Estimated by a model fitted to DFT

Calculations on Ca on Hf's site next to Mg on Hf's site in HfO2 (Pca21) with ML-estimated DFT-HSE06 (remark: shallow levels aren't counted) yield a transition level below conduction band (-2/-4) of 4.19 eV.